Estimated by a model fitted to DFT

When the orthorhombic AlInN₂(100) [wurtzite (11-20)]/rhombohedral BiFeO₃(11-20) interface is calculated with ML-estimated r2SCAN+rVV10, the interface separation energy is 3.2 J/m². When Pm-3n V3Sb(110) on Cmce Ga(111) is calculated with ML-estimated r2SCAN+rVV10, the interface separation energy is 4.7 J/m². When the fluorite-type PbF₂(111)/CuAu(101) interface is calculated with ML-estimated r2SCAN+rVV10 (remark: this method failed a lab check: a work of adhesion's change between two substrates), the work of interfacial separation per unit area is 0.7 J/m². When the cubic ErMg(110)/orthorhombic BaI₂(100) interface is calculated with ML-estimated r2SCAN+rVV10 (remark: this method failed a lab check: work of separation), the interface separation energy is 0.8 J/m². We ran ML-estimated r2SCAN+rVV10 on the hexagonal Tb(0001)/hexagonal Pd₂Si(0001) interface and found that its interface separation energy is 3.8 J/m². We ran ML-estimated r2SCAN+rVV10 on the orthorhombic V₂C(110)/cubic LaPb₃(110) interface and found that its interface separation energy is 3.2 J/m². We ran ML-estimated r2SCAN+rVV10 on the hexagonal VB₂(10-12)/trigonal Sc₂C(0001) interface and found that its interface separation energy is 3.5 J/m². We ran ML-estimated r2SCAN+rVV10 on the cubic V₃Sn(110)/cubic Rb₂SnCl₆(110) interface (remark: this method failed a lab check: work of separation) and found that its interface separation energy is 1.8 J/m². We ran ML-estimated r2SCAN+rVV10 on the cubic LiZnP(110)/cubic Rb₂O(110) interface and found that its interface separation energy is 1 J/m². We ran ML-estimated r2SCAN+rVV10 on Re(0001) on LaB6(111) (calcium hexaboride structure) (remark: this method has passed no lab check, and failed one on pairs that react) and found that its work of interfacial separation per unit area is 3.1 J/m². We ran ML-estimated r2SCAN+rVV10 on I4/mcm Nb5Si3(100) on Pnma Sr3SiO(010) (remark: this method failed a lab check: work of separation) and found that its interface separation energy is 1.7 J/m². We ran ML-estimated r2SCAN+rVV10 on the cubic Ti₃AlN(110)/cubic NdTe(100) interface and found that its interface separation energy is 2.2 J/m². When the trigonal Sc₂C(0001)/tetragonal In(101) interface is calculated with ML-estimated r2SCAN+rVV10, the interface separation energy is 2.6 J/m². When the cubic La(100)/rhombohedral RbYS₂(10-14) interface is calculated with ML-estimated r2SCAN+rVV10 (remark: this method failed a lab check: work of separation), the interface separation energy is 0.9 J/m². When the monoclinic Ni₃Sn₄(100)/orthorhombic Nb₅B₆(010) interface is calculated with ML-estimated r2SCAN+rVV10, the interface separation energy is 4.2 J/m². We ran ML-estimated r2SCAN+rVV10 on the orthorhombic CrB₄(001)/cubic Ar(111) interface (remark: this method failed a lab check: work of separation) and found that its interface separation energy is 0.3 J/m². When P6322 Ni3N(0001) on P42/mnm IrO2(101) is calculated with ML-estimated r2SCAN+rVV10, the interface separation energy is 3.3 J/m². When the orthorhombic Fe₃Al₂Si₄(001)/tetragonal NbIr(100) interface is calculated with ML-estimated r2SCAN+rVV10, the interface separation energy is 5.1 J/m². When the cubic PbSe(100)/rhombohedral Sb₂Te₃(0001) interface is calculated with ML-estimated r2SCAN+rVV10, the interface separation energy is 0.3 J/m². When the hexagonal V₂AlC(0001)/cubic Nb₃Ge(111) interface is calculated with ML-estimated r2SCAN+rVV10, the interface separation energy is 4.3 J/m². When the hexagonal Os(10-10)/orthorhombic YCuS₂(100) interface is calculated with ML-estimated r2SCAN+rVV10 (remark: this method failed a lab check: work of separation), the interface separation energy is 1.8 J/m². We ran ML-estimated r2SCAN+rVV10 on the tetragonal RuO₂(110)/cubic CaS(100) interface (remark: this method failed a lab check: work of separation) and found that its interface separation energy is 1 J/m². We ran ML-estimated r2SCAN+rVV10 on the orthorhombic Ir₂Si(001)/orthorhombic PtGe(001) interface and found that its interface separation energy is 3.1 J/m². When the tetragonal Nb₃Si₂(111)/orthorhombic CaAg(001) interface is calculated with ML-estimated r2SCAN+rVV10, the interface separation energy is 2 J/m².